double perovskite Sr2GdNbO6
functional: ML-r2SCAN
vibrational free energy (600 K): -85 meV/atom

Cr1 Ga1 Mg1 O4 (space group Imma, No. 74)
functional: ML-r2SCAN+U
vibrational free energy (600 K): -10 meV/atom

AuHg2InS4 (space group Pmn21)
functional: ML-r2SCAN
vibrational free energy (600 K): -209 meV/atom

Rb2NaCoF6 (space group C2/m)
functional: ML-r2SCAN+U
vibrational free energy (600 K): -130 meV/atom

C4H14N16O2 (space group P-1, No. 2)
functional: ML-r2SCAN+rVV10
vibrational free energy (600 K): 139 meV/atom

Ba1 O7 Sr2 Zr2 (space group Pc, No. 7)
functional: ML-r2SCAN
vibrational free energy (600 K): -92 meV/atom

L12 ScRh3
functional: ML-r2SCAN
vibrational free energy (600 K): -151 meV/atom

O12 P3 Sb1 Ti1 (space group C2/m, No. 12)
functional: ML-r2SCAN
vibrational free energy (600 K): 6 meV/atom

Co4Si3 (space group Pnma)
functional: ML-r2SCAN
vibrational free energy (600 K): -75 meV/atom

As1 Ge1 K1 (space group P4/nmm, No. 129)
functional: ML-r2SCAN+rVV10
vibrational free energy (600 K): -197 meV/atom

Au2 Mg1 Zr1 (space group P4/nbm, No. 125)
functional: ML-r2SCAN
vibrational free energy (600 K): -214 meV/atom

Ge2 S5 Sb2 (space group P-3m1, No. 164)
functional: ML-r2SCAN+rVV10
vibrational free energy (600 K): -174 meV/atom

Zr3Mn9Pd2Au15 (space group Im-3m)
functional: ML-r2SCAN
vibrational free energy (600 K): -215 meV/atom

B2 Mn1 Te4 (space group I-42m, No. 121)
functional: ML-r2SCAN+rVV10
vibrational free energy (600 K): -139 meV/atom

K4CdAsP (space group R3m)
functional: ML-r2SCAN
vibrational free energy (600 K): -225 meV/atom

langasite-type BNGS
functional: ML-r2SCAN
vibrational free energy (600 K): -47 meV/atom

In1 Mg2 S6 Sc1 Te1 (space group P63, No. 173)
functional: ML-r2SCAN
vibrational free energy (600 K): -133 meV/atom

N1 Nd3 O1 S2 (space group C2/m, No. 12)
functional: ML-r2SCAN
vibrational free energy (600 K): -115 meV/atom

Cl4 Li2 Na1 (space group C2/m, No. 12)
functional: ML-r2SCAN+U
vibrational free energy (600 K): -153 meV/atom

CrRh3 (space group Pm-3m)
functional: ML-r2SCAN
vibrational free energy (600 K): -137 meV/atom

Ga1 Mg2 Nb3 S8 (space group R-3m, No. 166)
functional: ML-r2SCAN
vibrational free energy (600 K): -104 meV/atom

Ba2 Ca1 Te3 (space group P-3m1, No. 164)
functional: ML-r2SCAN+rVV10
vibrational free energy (600 K): -242 meV/atom

Co3 Cu2 Li2 P5 Zr12 (space group P-42m, No. 111)
functional: ML-r2SCAN
vibrational free energy (600 K): -124 meV/atom

Al3 Au3 Ca1 Fe3 Hf2 (space group Pmmm, No. 47)
functional: ML-r2SCAN
vibrational free energy (600 K): -161 meV/atom